Estimates, from a fitted model

Columns: ML-estimated high-frequency dielectric constant; ML-estimated mean atomic volume [Å³/atom]; ML-estimated Young's modulus E [GPa]
Mg0.44Nb1.56Pb1.83O6.39: 5.7 13.72 115
RbBr0.25I0.75: 2.6 46.9 13.8
monoclinic arsenic pentaselenide (As2Se5) (No. 14): 8 27.1 24.9
K3Na2GdI2Cl6: 2.8 31.3 21.7
Se0.94S0.06: 8 27.5 24.4
Sn0.96Ge0.04Se: 17 26.7 44.2
cesium zinc trifluoride (CsZnF3): 2.2 17.15 58
rhenium tribromide (ReBr3): 5.1 29.8 18.2
Ca2SCl2O2: 3.1 19.61 47.2
Al2CdSrO5: 3.3 12.35 146
Nd0.99La0.01GaO3: 4.3 11.54 225
Mn2.3Co0.7TeO6: 4.0 11.56 143
cubic rubidium magnesium iodide (RbMgI3) (No. 221): 3.6 38.6 20.6
Ca2CuCl2S2: 4.8 21.6 54
Nd4Cu2N2O13: 4.1 12.55 115
Gd0.97Ca3.03Bi3: 13 31.6 60
InCr2AsO7: 3.9 11.66 166
F4RbY: 2.1 16.74 58
orthorhombic ScLaS3 (No. 62): 7.1 22.4 94
Gd2BaO4: 4.2 16.25 137
Pb1.83Mg0.06Nb1.94O6.39: 5.8 14.10 105
Ba2Sm2Nb4O15: 4.6 14.02 145
Hf4Cu3CaO12: 4.9 11.16 246
orthorhombic Co3K2Se4 (No. 70): 5.8 23.7 34.5
GeHf2Se6: 9 24.4 51
GeAs2S6: 6.1 24.7 26.6
rhombohedral Te2SiS6 (No. 146): 7.0 26.4 24.8
orthorhombic InK3As2 (No. 72): 6.5 33.1 26.4
NiZnNd2S5: 8 19.77 95
rhenium tetrabromide (ReBr4): 5.3 29.3 19.9
CuDy2O4: 5.8 12.35 184